These calculated values have been blurred a little, so none is exact

[approximate HSE06] α-Al2O3, Zn occupying one Al site next to Si occupying one Al site: transition level above valence band (0/-2) = 7.71 eV
[approximate HSE06] HfZrO4 (Pc), single Ti atom replacing Hf as a nearest neighbour of a single Mg atom replacing Hf, an ordered alloy (remark: the host may rearrange around Mg_Hf–Ti_Hf(+2); the host may rearrange around Mg_Hf–Ti_Hf(+1)): position of the +2/+1 level above the VBM = 0.03 eV
[approximate HSE06] monoclinic HfO2 (P21/c), nearest-neighbour configuration of C on the O sublattice and Sr on the Hf sublattice: energy of the -1/-2 transition above the valence band top = 3.62 eV